Calculated results with some random noise added

Formula, Space group, Case, Theory, Remark, Result
rock-salt MgO, -, boron dopant on a magnesium site neighboring an interstitial hydrogen atom, approximate HSE06, -, (2+/0) CTL below the CBM 3.11 eV
alpha-Al₂O₃, -, germanium dopant on an aluminum site neighboring a silicon dopant on an aluminum site, approximate HSE06, -, (0/2−) CTL below the CBM 1.24 eV
bixbyite In₂O₃, Ia3̄, tungsten dopant on an indium site, approximate HSE06, at or just beyond a band edge in HSE06, (3+/2+) CTL below the CBM -0.22 eV
wurtzite AlN, -, germanium dopant on an aluminum site neighboring a vacant aluminum site, approximate HSE06, -, (2+/+) CTL below the CBM 5.12 eV
monoclinic HfO₂, P2₁/c, nitrogen dopant on an oxygen site neighboring a tantalum dopant on a hafnium site, approximate HSE06, -, (3+/0) CTL below the CBM 4.05 eV
4H-SiC, P63mc, P on C's site next to Ti on Si's site, approximate HSE06, at or just beyond a band edge in HSE06, (0/−) CTL below the CBM -0.34 eV
zircon-type ZrSiO₄, -, lanthanum dopant on a zirconium site neighboring a lanthanum dopant on a zirconium site, approximate HSE06, -, (−/2−) CTL below the CBM 5.9 eV
β-Si₃N₄, -, germanium dopant on a silicon site neighboring a titanium dopant on a silicon site, approximate HSE06, Ge_Si–Ti_Si(-3) has rearranged away from the named sites; some electrons of Ge_Si–Ti_Si(-3) may be the host's own, (−/3−) CTL below the CBM 0.57 eV
ordered Hf₀.₅Zr₀.₅O₂, Pc, "carbon dopant on an oxygen site neighboring a vacant oxygen site, atomically ordered alloy", approximate HSE06, -, (2−/4−) CTL below the CBM -0.15 eV
diamond cubic Si, Fd3̄m, substitutional boron atom neighboring an interstitial chromium atom, approximate HSE06, -, (+/0) CTL below the CBM 1.51 eV
C, Fd-3m, Be on C's site next to P on C's site, approximate HSE06, -, (+/0) CTL below the CBM 3.77 eV
CuAu-I ordered In₀.₅Ga₀.₅As, P4̄m2, "beryllium dopant on a gallium site neighboring a vacant indium site, atomically ordered alloy", approximate HSE06, Be_Ga–v_In(0) can rearrange into a lower defect; the host may rearrange around Be_Ga–v_In(0); Be_Ga–v_In can rearrange into a lower defect, (0/2−) CTL below the CBM 0.37 eV
rhombohedral perovskite LaAlO₃, -, strontium dopant on a lanthanum site neighboring a vacant lanthanum site, approximate HSE06, -, (3−/4−) CTL below the CBM 4.25 eV